Surrogate-model predictions

estimated r2SCAN+rVV10 gives cubic Co₂FeAl(110) on top of cubic rhodium(110) an ideal work of separation of 4.32 J/m^2.